Surrogate-model predictions

ML-predicted HSE06 predicts that Ag on B's site next to W on B's site in bulk hexagonal BN has a binding energy in the neutral charge state of 4.77 eV.
surrogate HSE06 gives F on Si's site next to interstitial Ni in diamond cubic Si [Fd-3m] a complex binding energy with E_F at the valence band's top of 0.39 eV.
surrogate HSE06 gives the first-neighbour pair formed by the Sb_Si substitutional defect and Ga at a site normally held by Si in 4H-SiC an association energy for Ga_Si(-1) + Sb_Si(+1) → Ga_Si–Sb_Si(0) of 0.42 eV.
ML-predicted HSE06 gives In on Hf's site next to Re on Hf's site in monoclinic HfO2 [P21/c] a binding energy for In_Hf(-1) + Re_Hf(0) → In_Hf–Re_Hf(-1) of 0.06 eV.
ML-estimated HSE06 gives a complex of substitutional Si on the O sublattice and an extra, interstitial O atom in monoclinic ZrO2 an energy lowering upon pairing, Si_O(-2) + O_i(-2) → Si_O–O_i(-4) of -0.2 eV.
ML-estimated HSE06 gives a nearest-neighbor pair of Si at a Zr site and S at an O site in HfZrO4 [Pc] (an ordered alloy) a binding energy with the Fermi level at mid-gap of 1.6 eV.
ML-HSE06 gives a defect pair of N-site C and the vanadium interstitial in wurtzite GaN a binding energy Eb (positive = bound) for EF at midgap of 1.96 eV.
surrogate HSE06 gives a vacancy left by a missing Ga atom paired with one Mn atom in place of a host Ga atom at nearest-neighbour distance in beta-Ga2O3 [C2/m] a pair binding energy (Mn_Ga(-1) + v_Ga(-3) → Mn_Ga–v_Ga(-4)) of -0.96 eV.
ML-predicted HSE06 gives the C_i defect immediately neighbouring Mn substituting for Al in wurtzite AlN a binding energy (positive if they attract) (between neutral defects) of 1.8 eV.
ML-HSE06 gives Ag on Al's site next to In on Al's site in alpha-Al2O3 [R-3c] a pair binding energy at total charge +1 of 0.18 eV.
ML-estimated HSE06 predicts that I on the N sublattice with the O_i defect as its nearest neighbour in beta-Si3N4 has a binding energy (positive if they attract) (between neutral defects) of 5.55 eV.
ML-predicted HSE06 gives an O vacancy beside S at an O site in quartz-type GeO2 a fixed-charge binding energy (q = 0) of 0.4 eV.
surrogate HSE06 gives the Be_Si-F_i pair in α-quartz SiO2 a binding energy for Be_Si(0) + F_i(+1) → Be_Si–F_i(+1) of 1.8 eV.